Estimates, from a fitted model

Columns: ML-estimated bandgap [eV]; ML-estimated bulk modulus B [GPa]; ML-estimated volume per atom [Å³]; ML-estimated enthalpy of formation [eV/atom]; ML-estimated total thermal conductivity [W/(m K)]
Cs₂ZnSn₂.₁Hf₀.₉Se₈, 1.86, 19.9, 32, -1.0, 0.50
TlGdSe₂, 1.61, 40.6, 29, -1.5, 1.0
InAgSI₂, 2.10, 20.9, 32, -0.51, 0.44
ZnGa₀.₄As₁.₆, 0.95, 66, 21, -0.27, 2.4
Ge₀.₅₆Sn₀.₄₄S, 1.37, 37.9, 22, -0.46, 1.0
Na2Ru(IO3)6, 2.15, 32.8, 14.8, -0.66, 1.3
KSb₂AsSe₅, 1.36, 20.4, 29, -0.43, 0.59
ZnFe₅Se₆, 1.19, 45.9, 20, -0.46, 2.7
AlV₄O₈, 0.56, 217, 9.9, -2.7, 4.6
SSn3P3O12, 3.94, 30.8, 14.7, -2.1, 2.6
B₃Sb₃Ir, 0.82, 125, 16.4, -0.06, 13
CsSmZn₀.₄Cd₀.₆Se₃, 2.42, 25.7, 31, -1.6, 0.72
Cs₂GeSe₂.₈S₀.₂ (Imm2), 2.25, 14.5, 37, -1.1, 0.47
Dy₃GaSe₃S₃, 2.22, 70, 24, -1.9, 1.3
Sn₀.₄₄Ge₀.₅₆Se, 0.95, 36.8, 25, -0.38, 0.9
BaAs₂O₆, 5.01, 91, 13.8, -2.0, 4.9